These calculated values have been blurred a little, so none is exact.

The approximate HSE value of the migration barrier (in all three dimensions) for N_{i} diffusion in gallium(III) arsenide (F-43m, zinc-blende, charge state 0, unpaired electrons: 1) is 1.33 eV.
Turning to the arsenic-selenium pair (As_{Si}–Se_{Si}) in silicon-I, the approximate HSE binding energy (positive if they attract) (between neutral defects) amounts to about 1.3 eV.
Note that the approximate r²SCAN+rVV10 with HSE06 band edges conduction offset (film less substrate) for Gd2O3(110) (Ia-3) with a Sb2S3(100) (Pnma) overlayer (remark: 4f levels left out) is -1.9 eV.
For a system consisting of C on N's site next to O on N's site in wurtzite AlN (P63mc), the approximate HSE binding energy (positive if they attract) (between neutral defects) is about 4.33 eV.
Here the hole barrier from the lower sheet into the upper for MoSSe on WTeSe (remark: this method failed a lab check: barrier for holes) is given by approximate r²SCAN+rVV10 with HSE06 band edges as 0.15 eV.
Using approximate HSE, we find that the binding energy (positive if they attract) (B_Si(-1) + C_N(0) → B_Si–C_N(-1)) for B on Si's site next to C on N's site in β-Si3N4 (P63/m) is about 0.41 eV.
We report the approximate r²SCAN metastable transition level above valence band (-2/-3) for the calcium-vacancy pair (Ca_{Ga}–V_{Ga}) in wurtzite gallium(III) nitride (remark: Ca_Ga–v_Ga can rearrange into a lower defect) as about 1.65 eV.
The approximate r²SCAN data give the migration barrier (in all three dimensions) for Co_{i} diffusion in zinc telluride (F-43m, zinc-blende, charge state +1, unpaired electrons: 2) (remark: The search reached its limit of time before it had tried every likely hop, so a lower path is likelier than usual) as about 0.7 eV.
